Surrogate-model predictions

C2/m Nb6C5(11-1) on P63/mmc MoS2(0001) by estimated r²SCAN+rVV10 (remark: this method failed a lab check: work of separation) => work of separation per unit area 1.36 J/m²